A fitted model's guesses for real and hypothetical materials (not simulated directly):

With ML-HSE06, we obtain for substitutional Cl on the O site in ordered Mg₀.₂₅Zn₀.₇₅O (Cm) (remark: further charges may be stable) a (+/0) thermodynamic transition level above the valence band edge of 3.04 eV.
With ML-r2SCANh, we obtain for ZnTiO₃ (zinc metatitanate) (R3̄) a high-frequency dielectric constant of 4.91.
With ML-r2SCAN, quasi-harmonic to first order, we obtain for Mn₂SnO₆ (P4₂/mnm) a r2SCAN-calculated average linear thermal expansivity at T = 300 K of 4.6 10⁻⁶/K.
With ML-r2SCAN, we obtain for Zr(O₂)(SeO₄) (Pnma) an effective mass of a hole (m*h) of 3.5 m_0.
With ML-r2SCAN+rVV10 with HSE06 band edges, we obtain for SrO(001) covered by Ca(111) a Schottky barrier to the conduction band of 0.74 eV.
With ML-r2SCAN+rVV10, we obtain for BAs(110) covered by cubic GeTe(111) (remark: this method failed a lab check) a work of separation (WoS) of 0.84 J m⁻².
With ML-r2SCAN+rVV10 with HSE06 band edges, we obtain for Ni(111) on Al2SiO5(001) (andalusite structure) a Schottky barrier to the conduction band of 3.72 eV.
With ML-HSE06 with spin–orbit coupling, we obtain for the junction between Hg₀.₀₆₂₅Cd₀.₈₁₂₅Mg₀.₁₂₅S₀.₁₂₅Se₀.₈₇₅ and In₀.₁₂₅Ga₀.₈₇₅Sb grown on GaSb(001) (remark: this method failed a lab check) a barrier height for electrons going from the first layer to the second layer of 0.49 eV.
Calculations on LaCo₃GeF₁₁ (P1) with ML-r2SCAN+U yield an estimated E_gap of 3.08 eV.
With ML-r2SCAN, we obtain for AgMnIn (P4₂/mmc) a shear modulus of 30.2 GPa.
Calculations on Ag(001) on Li2O(110) (antifluorite structure) with ML-r2SCAN+rVV10 (remark: this method failed a lab check) yield an interfacial cleavage energy of 0.82 J m⁻².
With an ML model of a dielectric-dependent hybrid with spin–orbit coupling, we obtain for the junction between β-Ga₂O₃ and β-Al₁.₅Ga₀.₅O₃ grown on β-Al₀.₂₅Ga₁.₇₅O₃(001) (remark: this method failed a lab check) a barrier height for holes going from the first layer to the second layer of 0.28 eV.
Calculations on Al-terminated Ta₂AlC(0001) covered by Rh(111) with ML-r2SCAN+rVV10 (remark: this method failed a lab check) yield an interfacial cleavage energy of 5.17 J m⁻².
With ML-HSE06 with spin–orbit coupling, we obtain for the junction between GaN and In₀.₁₂₅Al₀.₄₃₇₅Ga₀.₄₃₇₅N grown on AlN(0001) (remark: this method failed a lab check) a barrier height for holes going from the first layer to the second layer of 0.12 eV.
With ML-HSE06 with spin–orbit coupling, we obtain for GaAs0.125Sb0.875/In0.25Al0.75As0.25Sb0.75 on GaSb(110) (remark: this method failed a lab check) a barrier height for holes going from the first layer to the second layer of 0.39 eV.
Calculations on W₄₅B₄₇H₈ glass (2.180 g/cc) with ML-r2SCAN+rVV10 (remark: a learned potential made the glass) yield a formation energy per atom (E_form) of 0.17 eV atom⁻¹.
Calculations on C₁₈H₂₆CuN₄O₄S₂ (P1̄) with ML-r2SCAN+rVV10 yield a formation enthalpy of -0.21 eV atom⁻¹.
With ML-r2SCAN with HSE06's shift, we obtain for 59TeO₂·23GeO₂·18PbO glass (remark: a learned potential made the glass; this method failed a lab check) an estimated optical gap E_opt from Tauc extrapolation of 3.72 eV.
Calculations on Ge vacancy in Ag4ZnGe2S7 (Cc) with ML-r2SCAN with HSE06 band edges (remark: further charges may be stable) yield a (0/−) thermodynamic transition level above the valence band edge of 1.17 eV.
Calculations on the NbSn₂/Si(001) interface with ML-r2SCAN with HSE06 band edges (remark: this method failed a lab check) yield a Schottky barrier to the conduction band of 0.49 eV.
With ML-r2SCAN+rVV10, we obtain for the PdSeO₃ homobilayer (remark: this method failed a lab check) a reversible work of separation per unit interface area of 0.408 J m⁻².
Calculations on a neutral vanadium vacancy in TaNbVN₃ (Fmm2) (vanadium chemical potential at its upper limit) with ML-r2SCAN yield a ΔEf of 2.72 eV.
Calculations on layered boron nitride-structured BN(0001) covered by Ni(001) with ML-r2SCAN+rVV10 (remark: this method failed a lab check) yield an interfacial cleavage energy of 0.60 J m⁻².